Estimated by a model fitted to DFT

{"compound": "ZrSiO4", "space_group": "I41/amd", "system": "C dopant on an O site neighboring an In dopant on a Si site", "method": "ML-predicted hybrid DFT (HSE06)", "association energy for (C_O–In_Si)′′ from C_O′ + In_Si′ (> 0 is attractive) [eV]": -0.3}
{"compound": "α-Al2O3", "space_group": "R-3c", "system": "Be dopant on an Al site neighboring a H interstitial", "method": "ML-hybrid DFT (HSE06)", "remark": "shallow levels aren't counted", "transition level ε(2+/+) measured from the VBM [eV]": 0.52}
{"compound": "GaAs", "system": "Na dopant on a Ga site neighboring a F interstitial", "method": "ML-predicted hybrid DFT (HSE06)", "association energy for neutral defects (> 0 is attractive) [eV]": 1.24}
{"compound": "monoclinic ZrO2", "space_group": "P21/c", "system": "Ta dopant on a Zr site neighboring the Zr self-interstitial", "method": "surrogate hybrid DFT (HSE06)", "association energy for neutral defects (> 0 is attractive) [eV]": 0.9}